Machine-learning estimates, not calculations

## diamond cubic Si (space group Fd-3m), interstitial Mn next to interstitial Si
ML-predicted hybrid DFT (HSE06) results
remark: shallow levels aren't counted
transition level below conduction band (+1/0): 0.23 eV

## alpha-quartz SiO2 (space group P3221), As on Si's site next to interstitial Fe
ML-estimated hybrid DFT (HSE06) results
remark: shallow levels aren't counted
transition level below conduction band (0/-1): 1.94 eV

## cubic BAs, H–Ni defect pair (H_i–Ni_i)
ML-estimated hybrid DFT (HSE06) results
remark: shallow levels aren't counted
transition level below conduction band (+1/0): 1.25 eV

## 4H-SiC (space group P63mc, hexagonal), F–Zn defect pair (F_C–Zn_Si)
ML-estimated hybrid DFT (HSE06) results
remark: shallow levels aren't counted
transition level below conduction band (+1/-1): 1.18 eV

## diamond-cubic Ge (space group Fd-3m, cubic), As–Mo defect pair (As_Ge–Mo_Ge)
surrogate hybrid DFT (HSE06) results
remark: shallow levels aren't counted
transition level below conduction band (+1/0): 0.02 eV

## CuAu-I ordered InGaAs2 (space group P-4m2), Ca on Ga's site next to La on In's site, an ordered alloy
ML-hybrid DFT (HSE06) results
remark: shallow levels aren't counted
transition level below conduction band (0/-1): 0.53 eV

## HfSiO4 (space group I41/amd), Re on Hf's site next to S on O's site
surrogate hybrid DFT (HSE06) results
remark: shallow levels aren't counted
transition level below conduction band (+2/+1): 4.73 eV

## hexagonal GaN, W–vacancy defect pair (W_Ga–V_N)
ML-predicted hybrid DFT (HSE06) results
remark: shallow levels aren't counted
transition level below conduction band (+3/+2): 2.15 eV